Learned estimates of DFT results for known or invented materials

Within ML-r2SCAN, MoAgSi2 (P21/m) is found to have a shear modulus of 73 GPa. Within ML-r²SCAN+rVV10, Cs2RbB4As3P2 (I41/amd) is found to have a shear modulus of 17.8 GPa. Within an ML model of a dielectric-dependent hybrid with spin–orbit coupling, the La0.5Bi0.5InO3/LaSc0.25Lu0.75O3 heterojunction (substrate: LaYO3(001)) (remark: this method failed a lab check) is found to have an electron barrier from the first layer into the second of 2.25 eV. ML hafnium disulfide on a Ta2Se electrode was studied in ML-r²SCAN+rVV10, where its unrelaxed work of separation equals 0.38 J/m². Within ML-r2SCAN, GdBiTaV5O18 (P1) is found to have an electron effective mass of 3.2 m_e. Within ML-r²SCAN+rVV10, FeGa2Se4 in bilayer form (remark: this method failed a lab check) is found to have a work of separation of 0.261 J/m². Within ML-r²SCAN+rVV10, BiTb3Ge12Se18 (11-20) (R-3) (remark: 4f levels left out) is found to have an ionization potential of 5.02 eV. Li7Mg5 (40-1) (C2/m) was studied in an ML model of the study of adsorption in HSE06+D4 (starting from r²SCAN+rVV10's structures), where its adsorption energy of S by HSE06+D4 equals -2.85 eV. Within ML-HSE06 with spin–orbit coupling, the Cd0.8125Mg0.1875Se0.375Te0.625/Hg0.6875Mg0.3125Te heterojunction (substrate: CdTe(110)) (remark: this method failed a lab check) is found to have an electron barrier from the first layer into the second of -0.34 eV. Within ML-r²SCAN+rVV10 with HSE06 band edges, scandium(0001) on orthorhombic perovskite-type lanthanum indate (001) is found to have an electron barrier of 0.63 eV. Within ML-r2SCAN, the (0001) surface of Ba2H3I (P-3m1) (from the bulk band edges) is found to have an ionization potential of 5.16 eV. the a-SiO2/a-HfO2 heterostructure with a ternary oxide interlayer of 75 cation% B and 25 cation% Dy was studied in ML-r2SCAN (remark: a learned potential made the glass; this method failed a lab check; the HfO2 is largely crystalline), where its threshold shift equals -0.230 V. Within ML-r2SCAN, Tb2Ga7In16 (Cmmm) is found to have a plasma frequency of 4.84 eV. amorphous Sb56Y27Al17 oxynitride with 34% N was studied in an ML model of a learned potential, where its density equals 5.04 g/cm³. Within ML-HSE06 with spin–orbit coupling, Si0.65625Ge0.28125Sn0.0625/Si0.9375Ge0.0625 on Si(001) (remark: this method failed a lab check) is found to have a hole barrier from the first layer into the second of 0.46 eV. Within ML-r2SCAN, the a-SiO2/a-HfO2 heterostructure with a ternary oxide interlayer of 50 cation% Al and 50 cation% Y (remark: a learned potential made the glass; this method failed a lab check; the HfO2 is largely crystalline) is found to have a threshold shift of -0.171 V. KAlTaO3F3 (Fdd2) was studied in ML-r2SCAN, where its hole mass equals 3.19 m_e. Within ML-r²SCAN with HSE06 band edges, the palladium diantimonide/β-Ga2O3(001) metal-semiconductor junction (remark: this method failed a lab check) is found to have an electron barrier of 1.08 eV. LaCrFeC2 (I-4m2) was studied in ML-PBEsol with spin–orbit coupling, where its resistivity at 300 K equals 43.8 μΩ cm. Within ML-r2SCAN, the YRh5/aluminum phosphide (001) metal-semiconductor junction is found to have an interface energy of -0.88 J/m². Within ML-r²SCAN+rVV10, Ba3SnTe5 (P42/m) is found to have a formation energy of -1.47 eV/atom. Within ML-r²SCAN with HSE06 band edges, Cd on In's site in Ca3In2Si3O12 (Ia-3d) (in the growth that favours it most) (remark: further charges may be stable) is found to have a formation energy with Fermi level in mid gap of 0.21 eV. Al2Fe6Cu8As3Rh9 (P4/mmm) was studied in ML-r2SCAN, where its plasma energy in r2SCAN equals 3.20 eV. Within ML-r2SCAN, Au3Mn on hafnium oxide, with 4.5 interfacial O atoms per nm² (remark: a learned potential made the glass) is found to have a unrelaxed work of separation of 2.85 J/m². amorphous Si46Y42La12 oxide was studied in ML-r2SCAN (remark: a learned potential made the glass), where its formation energy equals -3.42 eV/atom. Within ML-r²SCAN+rVV10 with HSE06 band edges, the tetragonal barium titanate (100)/germanium monosulfide (001) heterojunction is found to have a valence offset (film less substrate) of -1.99 eV. Y5VN6 (C2/m) was studied in ML-HSE06, where its predicted band gap equals 0.80 eV. Y3Mg2In3Sn (Amm2) was studied in ML-r2SCAN, where its bulk modulus equals 60 GPa. Er2Rh3Si5 (Ibam) was studied in ML-r2SCAN, where its formation energy equals -1.02 eV/atom. Within ML-r2SCAN, Y10IrAl3 (10-11) (P63/mmc) is found to have a surface energy of 1.19 J/m2. Aluminum vacancy hopping in Al2ZnSiTeSe3 (Cm) (ion charge: 1, path: the easiest) was studied in ML-r²SCAN on a learned potential's paths, where its migration barrier equals 1.16 eV. Gd2GaSb4Pd2 (Fddd) was studied in ML-r2SCAN, where its bulk modulus equals 79 GPa.